RbBaNbS4 (C2/m)
functional: ML-r2SCAN + spin-orbit coupling
valence-band spin-splitting constant: 0.0000 eV Å

BaAgScSe3 (P2_1/m, No. 11)
functional: ML-r2SCAN + spin-orbit coupling
valence-band spin-splitting constant: 0.0000 eV Å

NaScHf2N4 (Cmcm, No. 63)
functional: ML-r2SCAN + spin-orbit coupling
valence-band spin-splitting constant: 0.0000 eV Å

SrLaInTe3 (Pc, No. 7)
functional: ML-r2SCAN + spin-orbit coupling
valence-band spin-splitting constant: 0.2554 eV Å

BeSn(PO4)2 (C222, No. 21)
functional: ML-r2SCAN + spin-orbit coupling
valence-band spin-splitting constant: 0.0627 eV Å

C26H20N2O2Cr4 (P-1, No. 2)
functional: ML-r2SCAN + spin-orbit coupling
valence-band spin-splitting constant: 0.0000 eV Å

PdW(NH3)4O4 (I4_1/amd, No. 141)
functional: ML-r2SCAN + spin-orbit coupling
valence-band spin-splitting constant: 0.0000 eV Å

C4H9MnCl2N3O11 (P-1)
functional: ML-r2SCAN + spin-orbit coupling
valence-band spin-splitting constant: 0.0000 eV Å

TiCoOsAl (F-43m)
functional: ML-r2SCAN + spin-orbit coupling
valence-band spin-splitting constant: 0.1754 eV Å

Zr(PO4)F (C2/c)
functional: ML-r2SCAN + spin-orbit coupling
valence-band spin-splitting constant: 0.0000 eV Å

C4H5FO2 (P2_1/c, No. 14)
functional: ML-r2SCAN + spin-orbit coupling
valence-band spin-splitting constant: 0.0000 eV Å

BeInGaSe4 (I-4)
functional: ML-r2SCAN + spin-orbit coupling
valence-band spin-splitting constant: 0.0902 eV Å

RuTa2(P2O7)3 (P2_1/c, No. 14)
functional: ML-r2SCAN + spin-orbit coupling
valence-band spin-splitting constant: 0.0000 eV Å

NaLiCaI4 (Pnma)
functional: ML-r2SCAN + spin-orbit coupling
valence-band spin-splitting constant: 0.0000 eV Å

C7H5BrN2 (P2_1/c, No. 14)
functional: ML-r2SCAN + spin-orbit coupling
valence-band spin-splitting constant: 0.0000 eV Å

CsBaNbS4 (P21/m)
functional: ML-r2SCAN + spin-orbit coupling
valence-band spin-splitting constant: 0.0000 eV Å